Machine-learning estimates, not calculations

Compound; Symmetry; Case; Theory; Remark; Result
hexagonal La2O3; P-3m1; Ga on La's site next to interstitial Cr; ML-predicted hybrid DFT (HSE06); shallow levels aren't counted; (+4/+6) level relative to the valence band maximum 0.53 eV
monoclinic hafnia; -; rhenium–indium complex (Re_{Hf}–In_{Hf}); surrogate hybrid DFT (HSE06); shallow levels aren't counted; (-1/0) level relative to the valence band maximum 3.95 eV
cubic scandia; Ia-3; hafnium–fluorine complex (Hf_{Sc}–F_{O}); ML-estimated hybrid DFT (HSE06); shallow levels aren't counted; (-1/0) level relative to the valence band maximum 5.44 eV
2H-WSe2; P63/mmc; F on Se's site next to interstitial Cu; estimated hybrid DFT (HSE06); shallow levels aren't counted; (0/+1) level relative to the valence band maximum 0.69 eV
zinc-blende ZnSe; F-43m; tantalum–arsenic complex (Ta_{Zn}–As_{Se}); ML-predicted hybrid DFT (HSE06); shallow levels aren't counted; (0/+1) level relative to the valence band maximum 0.16 eV
diamond cubic silicon; Fd-3m; cobalt–vacancy complex (Co_{i}–Va_{Si}); estimated hybrid DFT (HSE06); shallow levels aren't counted; (0/+1) level relative to the valence band maximum 0.13 eV
rutile stannic oxide; -; silicon–aluminum complex (Si_{Sn}–Al_{Sn}); estimated hybrid DFT (HSE06); shallow levels aren't counted; (-1/0) level relative to the valence band maximum 1.2 eV
beta-silicon nitride; P63/m; zirconium–iron complex (Zr_{Si}–Fe_{Si}); estimated hybrid DFT (HSE06); shallow levels aren't counted; (0/+1) level relative to the valence band maximum 0.26 eV